Machine-learning estimates, not calculations

wurtzite AlN, Si_N substitution beside substitutional sulfur on the nitrogen sublattice / ML-estimated HSE06 / reaction energy gain for S_N(+1) + Si_N(-1) → S_N–Si_N(0): 0.56 eV
4H-SiC [P63mc], Sn in place of one Si atom beside Be in place of one Si atom / ML-estimated HSE06 / charge-conserving binding energy for Be_Si(0) + Sn_Si(0) → Be_Si–Sn_Si(0): 0.22 eV
TaN, vacancy-mediated Pd_N (V_N partner), WC-type / ML-estimated r2SCAN / activation energy for migration: 4.71 eV
bixbyite In2O3, vacancy of O next to interstitial Mn / ML-predicted HSE06 / binding energy (positive if they attract) (v_O(+2) + Mn_i(+3) → v_O–Mn_i(+5)): -1.61 eV
baddeleyite-type HfO2, In on Hf's site next to Mn on Hf's site / surrogate HSE06 (remark: shallow levels aren't counted) / thermodynamic charge transition level (-3/-4) from the valence band: 5.31 eV
α-Al2O3, interstitial Cu paired with a Cu atom at an interstitial site / ML-predicted HSE06 (remark: shallow levels aren't counted) / ε(+4/+3) above the valence band maximum: 2.1 eV
rutile titania, complex of a substitutional sulfur impurity at the oxygen site and an interstitial vanadium atom / ML-predicted HSE06 / binding energy Eb (S_O[6+] + vanadium_i[2+] -> (S_O–vanadium_i)[8+], energy cost of separating the pair): -0.52 eV
β-Ga2O3, Sn on Ga's site next to interstitial Ga / ML-HSE06 / pair binding energy at total charge +2: -0.23 eV
silicon, Bi-on-Si substitution next to the Ag_Si substitutional defect / ML-HSE06 / charge-conserving binding energy for Ag_Si(-1) + Bi_Si(0) → Ag_Si–Bi_Si(-1): 1.21 eV
wurtzite GaN, complex of interstitial Mn and the Cl interstitial at nearest-neighbour separation / estimated HSE06 (remark: shallow levels aren't counted) / 0/-1 transition level relative to the CBM (downward): 0.21 eV
zinc-blende CdTe, nearest-neighbour pair of interstitial N and one W atom in place of a host Cd atom / ML-predicted HSE06 / neutral complex dissociation energy: 1.21 eV
HfZrO4 [Pc], interstitial Ta diffusion, ordered ferroelectric, charge +5 / surrogate HSE06 / diffusion barrier: 2.38 eV
hexagonal La2O3, substitutional W on the La site and W occupying one La site side by side / surrogate HSE06 (remark: shallow levels aren't counted) / transition level above valence band (+2/0): 3.97 eV
monoclinic ZrO2, Be at a site normally held by Zr in the first coordination shell of the Zr vacancy / ML-HSE06 (remark: shallow levels aren't counted) / location of ε(-4/-6) above the valence band edge: 2.65 eV
α-quartz SiO2, Fe_Si-Sn_Si pair / estimated HSE06 / pair binding energy at total charge 0: 0.18 eV
wurtzite zinc monoxide [No. 186], defect pair of a vanadium interstitial and an In atom occupying a Zn lattice site / estimated hybrid DFT (HSE06) (remark: shallow levels aren't counted) / transition level above valence band (+4/+3): 0.74 eV